Estimates, from a fitted model

Columns: ML-estimated band gap [eV]; ML-estimated volume per atom [Å³]
trigonal ScCu(PSe3)2 [P-31c] is 1.5, 24
TmMoO4Cl is 3.3, 16.6
NiC2N0.8S1.2 is 1.7, 16.2
Cs2WO1.17Cl4.83 is 1.2, 29
HfSn2Se2S2 [I4/mmm] is 0.9, 25
Cu3Cd2Ga3S8 is 2.2, 20
Rb2CaSnF6 is 5.2, 18.9
Bi0.42Sb1.58S3 is 1.4, 24